Surrogate-model predictions

Pt2B(0001) (P63/mmc) deposited on Li2Te(111) (Fm-3m) by ML-r2SCAN+rVV10 (remark: this method failed a lab check: work of separation) -> interfacial work of separation 1.3 J m-2
Sr(111) on TaN(10−10) (tungsten carbide structure) by ML-r2SCAN+rVV10 (remark: this method has passed no lab check, and failed one on pairs that react) -> interfacial work of separation 2.02 J m-2
Mo2GaC(0001) (P63/mmc) deposited on InF3(10-14) (R-3c) by ML-r2SCAN+rVV10 (remark: this method failed a lab check: work of separation) -> interfacial work of separation 2.19 J m-2
C2/m Nb6C5(021) on P4/mmm TiAl(001) by ML-r2SCAN+rVV10 -> interfacial work of separation 4.69 J m-2